Within ML-DD-RSH-CAM, an iron atom occupying a hafnium lattice site in HfSnO$_4$ [No. 65] (remark: further charges may be stable) is found to have a (0/-) charge transition level above the VBM of 1.65 eV.

A silicon atom occupying a gallium lattice site in Ga$_7$BO$_{12}$ [No. 2] was studied in ML-HSE06 (remark: further charges may be stable), where its (0/-) charge transition level above the VBM equals 4.71 eV.

Within ML-HSE06, Bi on Sn's site in Sr2SnO4 [Cmce] (remark: further charges may be stable) is found to have a (0/-) charge transition level above the VBM of 2.97 eV.

A nitrogen atom occupying a sulfur lattice site in BaSnSO$_6$ [No. 149] was studied in ML-HSE06 (remark: further charges may be stable), where its (0/-) charge transition level above the VBM equals 2.28 eV.

Antisite molybdenum on the indium sublattice in In$_3$MoO$_6$ [No. 73] was studied in ML-r2SCAN with HSE06 band edges (remark: further charges may be stable), where its (0/-) charge transition level above the VBM equals 1.89 eV.

Within ML-r2SCAN with HSE06 band edges, a sulfur atom occupying an oxygen lattice site in C$_6$H$_{14}$CuO$_8$ [No. 14] (remark: further charges may be stable) is found to have a (0/-) charge transition level above the VBM of 4.14 eV.

Co on Ga's site in AuGaS2 [Cc] was studied in ML-r2SCAN with HSE06 band edges (remark: further charges may be stable), where its (0/-) charge transition level above the VBM equals 0.48 eV.

An arsenic atom occupying a silicon lattice site in Ge$_5$Si [No. 55] was studied in ML-DD-RSH-CAM (remark: further charges may be stable), where its (0/-) charge transition level above the VBM equals 0.96 eV.

Within ML-HSE06, antisite hafnium on the lanthanum sublattice in CaLa$_2$HfO$_6$ [No. 14] (remark: further charges may be stable) is found to have a (0/-) charge transition level above the VBM of 5.41 eV.

A selenium vacancy defect in Li$_8$P$_2$Se [No. 71] was studied in ML-HSE06 (remark: further charges may be stable), where its (0/-) charge transition level above the VBM equals 2.25 eV.

N on Se's site in Rb2Pd3Se4 [Fddd] was studied in ML-r2SCAN+rVV10 with HSE06 band edges (remark: further charges may be stable), where its (0/-) charge transition level above the VBM equals 1.08 eV.

A nitrogen atom occupying an oxygen lattice site in Bi$_3$O$_2$Se$_3$ [No. 139] was studied in ML-r2SCAN with HSE06 band edges (remark: further charges may be stable), where its (0/-) charge transition level above the VBM equals 0.00 eV.

Interstitial Si in ZnSiSb2 [I-42d] was studied in ML-HSE06 (remark: further charges may be stable), where its (0/-) charge transition level above the VBM equals 0.79 eV.

Within ML-HSE06, Ga on Ti's site in TiO2 [Pbcn] (remark: further charges may be stable) is found to have a (0/-) charge transition level above the VBM of 0.62 eV.

An iridium atom occupying an aluminum lattice site in GaAlO$_3$ [No. 33] was studied in ML-HSE06 (remark: further charges may be stable), where its (0/-) charge transition level above the VBM equals 4.28 eV.

Within ML-DD-RSH-CAM, antisite yttrium on the sulfur sublattice in YAg$_2$BiS$_4$ [No. 10] (remark: further charges may be stable) is found to have a (0/-) charge transition level above the VBM of 1.11 eV.

A carbon atom occupying an antimony lattice site in Ti$_2$Co$_2$BiSb [No. 6] was studied in ML-DD-RSH-CAM (remark: further charges may be stable), where its (0/-) charge transition level above the VBM equals 0.45 eV.

The fluorine self-interstitial in trifluoroborane [No. 62] was studied in ML-HSE06 (remark: further charges may be stable), where its (0/-) charge transition level above the VBM equals 3.80 eV.

Within ML-DD-RSH-CAM, antisite antimony on the gallium sublattice in GaIn$_2$Sb$_3$ [No. 9] (remark: further charges may be stable) is found to have a (0/-) charge transition level above the VBM of 0.89 eV.

Cd vacancy in Ca2CdZn2S5 [I-4m2] was studied in ML-r2SCAN with HSE06 band edges (remark: further charges may be stable), where its (0/-) charge transition level above the VBM equals 1.13 eV.

An oxygen atom occupying an antimony lattice site in Ba$_2$SiSb$_4$S$_{10}$ [No. 135] was studied in ML-r2SCAN+rVV10 with HSE06 band edges (remark: further charges may be stable), where its (0/-) charge transition level above the VBM equals 0.58 eV.

A nitrogen atom occupying an oxygen lattice site in AuOF [No. 148] was studied in ML-r2SCAN with HSE06 band edges (remark: further charges may be stable), where its (0/-) charge transition level above the VBM equals 2.75 eV.

Within ML-r2SCAN with HSE06 band edges, Zn on Te's site in Rb6MgHgTe5Se12 [Cmmm] (remark: further charges may be stable) is found to have a (0/-) charge transition level above the VBM of 0.84 eV.

The arsenic self-interstitial in GaAlAs$_2$ [No. 160] was studied in ML-r2SCAN+rVV10 with HSE06 band edges (remark: further charges may be stable), where its (0/-) charge transition level above the VBM equals 0.95 eV.

Within ML-r2SCAN with HSE06 band edges, a magnesium atom occupying a sodium lattice site in CsRbNaSb [No. 164] (remark: further charges may be stable) is found to have a (0/-) charge transition level above the VBM of 1.31 eV.

Within ML-r2SCAN with HSE06 band edges, the tellurium self-interstitial in Ga$_4$SnTe$_7$ [No. 7] (remark: further charges may be stable) is found to have a (0/-) charge transition level above the VBM of 1.22 eV.

W on Ta's site in K2Ta4O11 [R-3c] was studied in ML-HSE06 (remark: further charges may be stable), where its (0/-) charge transition level above the VBM equals 4.16 eV.

Within ML-DD-RSH-CAM, a germanium atom occupying an arsenic lattice site in Sr$_3$As$_4$ [No. 43] (remark: further charges may be stable) is found to have a (0/-) charge transition level above the VBM of 0.67 eV.

An aluminum atom occupying a cadmium lattice site in Cd$_2$VN$_3$ [No. 36] was studied in ML-HSE06 (remark: further charges may be stable), where its (0/-) charge transition level above the VBM equals 2.28 eV.

V on Mg's site in MgH2 [Pnma] was studied in ML-HSE06 (remark: further charges may be stable), where its (0/-) charge transition level above the VBM equals 4.10 eV.

A fluorine atom occupying an oxygen lattice site in Ge(SO$_3$)$_2$ [No. 205] was studied in ML-DD-RSH-CAM (remark: further charges may be stable), where its (0/-) charge transition level above the VBM equals 5.92 eV.

Within ML-HSE06, O on Sb's site in KSb [P21/c] (remark: further charges may be stable) is found to have a (0/-) charge transition level above the VBM of 0.64 eV.